Rough figures, taken from calculations and perturbed at random

{"formula": "monoclinic ZrO2", "sg": "P2_1/c, monoclinic", "case": "tin interstitial migration, q = +4", "xc": "approximate DFT-r2SCAN", "migration barrier Em in the [1 0 1] direction [eV]": 2.4}
{"formula": "hcp Ru", "sg": "P6_3/mmc, hexagonal", "case": "migration of the Ti(Ru)–V(Ru) pair", "xc": "approximate DFT-r2SCAN", "ΔEm for 3D migration [eV]": 2.14}
{"formula": "SnO2", "sg": "P42/mnm", "case": "La migration by the interstitial mechanism, rutile, charge +3", "xc": "approximate DFT-r2SCAN", "remark": "The lowest form's or the saddle's largest moves, in the smaller cell and then in HSE06, add up to over 0.8 Å, so HSE06's value is less sure", "ΔEm for 3D migration [eV]": 2.16}
{"formula": "TiN", "sg": "Fm-3m", "case": "Si migration by the vacancy mechanism, rock-salt, on Ti's site, paired with a vacancy of Ti", "xc": "approximate DFT-r2SCAN", "remark": "The lowest form has the vacancy as far from the guest as the definition allows, so they may repel, and be kept together only by the definition", "ΔEm for 3D migration [eV]": 3.58}